Estimated by a model fitted to DFT

1. D022 NbGa3(112)/tetragonal ZrO2(100) interface: ML-r2SCAN+rVV10 (remark: this method failed a lab check: work of separation) work of separation 1.27 J/m2
2. P4/mmm TaRu(111) on Pm-3m Ti3InN(100): ML-r2SCAN+rVV10 work of separation 4.1 J/m2
3. Al(111)/valentinite-structured Sb2O3(100) stack: ML-r2SCAN+rVV10 (remark: this method failed a lab check: a work of adhesion's change between two substrates) work of separation 0.27 J/m2
4. Fm-3m Au(100) on P4/mmm MnPd(110): ML-r2SCAN+rVV10 work of separation 3.02 J/m2
5. B2 TbMg(111)/cubic YNiBi(110) interface: ML-r2SCAN+rVV10 (remark: this method failed a lab check: work of separation) work of separation 2.07 J/m2
6. Fd-3m ScNi2(111) on I4/mcm CuAl2(110): ML-r2SCAN+rVV10 work of separation 4.35 J/m2
7. α-Pt2Si(101)/trigonal TiTe2(0001) interface: ML-r2SCAN+rVV10 work of separation 0.98 J/m2
8. Td-WTe2(001)/tetragonal NbTe4(111) interface: ML-r2SCAN+rVV10 work of separation 0.24 J/m2
9. D022 NbGa3(001)/monoclinic SrAl4O7(110) interface: ML-r2SCAN+rVV10 (remark: this method failed a lab check: work of separation) work of separation 1.41 J/m2
10. tetragonal Sm2O2Te(103)/cubic InP(110) interface: ML-r2SCAN+rVV10 work of separation 0.72 J/m2
11. cubic ScPt(111)/tetragonal BaS3(100) interface: ML-r2SCAN+rVV10 (remark: this method failed a lab check: work of separation) work of separation 2.84 J/m2
12. pyrite-type PdSb2(100)/C15 HfMo2(111) interface: ML-r2SCAN+rVV10 work of separation 3.34 J/m2
13. Pm-3m Fe4N(111) on P-3m1 PtTe2(0001): ML-r2SCAN+rVV10 work of separation 1.9 J/m2
14. rutile RuO2(110)/tetragonal HgCdTe2(112) [zincblende (110)] interface: ML-r2SCAN+rVV10 (remark: this method failed a lab check: work of separation) work of separation 0.91 J/m2
15. P-3m1 ZrTe2(0001) on P63/mmc NiSb(10-10): ML-r2SCAN+rVV10 work of separation 0.37 J/m2
16. rhombohedral LaCuO3(11-20)/tetragonal Pd4Se(001) interface: ML-r2SCAN+rVV10 work of separation 1.93 J/m2